ML estimates for real and hypothetical materials

Crystal	Symmetry	Theory	Surface energy [J/m2]
YMgAu2(111) slab	Fm-3m	ML-r2SCAN	1.08